Machine-learning estimates, not calculations

When K2O(111) covered by TiAl(110) is calculated with surrogate r²SCAN+rVV10 (remark: this method failed a lab check: work of separation), the work of separation (WoS) is 0.48 J m⁻².

We ran surrogate r²SCAN+rVV10 on NiAl(110) covered by Ti6Ge5(011) and found that its work of separation (WoS) is 2.96 J m⁻².

When Fm-3m HgPo(110) on Pbcn FeAl3Si2(001) is calculated with surrogate r²SCAN+rVV10, the work of separation (WoS) is 1.93 J m⁻².

We ran surrogate r²SCAN+rVV10 on Ga(010) on KCl(110) (remark: this method failed a lab check: a work of adhesion's change between two substrates) and found that its interfacial cleavage energy is 0.37 J m⁻².

We ran surrogate r²SCAN+rVV10 on Fm-3m HfB12(111) on Pm-3m FeNi3(111) and found that its work of separation (WoS) is 5.74 J m⁻².

When LiTa3O8(110) covered by Pt2B(0001) is calculated with surrogate r²SCAN+rVV10 (remark: this method failed a lab check: work of separation), the work of separation (WoS) is 0.82 J m⁻².

When IrO2(100) covered by HfC(100) is calculated with surrogate r²SCAN+rVV10, the work of separation (WoS) is 2.56 J m⁻².

We ran surrogate r²SCAN+rVV10 on Cmcm SnSe(010) on Imma Zn2SnO4(001) [spinel (100)] and found that its work of separation (WoS) is 1.07 J m⁻².

When KAuO2(001) covered by In(001) is calculated with surrogate r²SCAN+rVV10 (remark: this method failed a lab check: work of separation), the work of separation (WoS) is 0.25 J m⁻².

When R-3m CuCrO2(01-12) on I4/mmm Ba2SnO4(001) is calculated with surrogate r²SCAN+rVV10, the work of separation (WoS) is 0.89 J m⁻².

We ran surrogate r²SCAN+rVV10 on PtSn(10-11) covered by MgAu(111) and found that its work of separation (WoS) is 2.42 J m⁻².

When tetragonal ZrO2(100) covered by K2S(111) is calculated with surrogate r²SCAN+rVV10, the work of separation (WoS) is 0.47 J m⁻².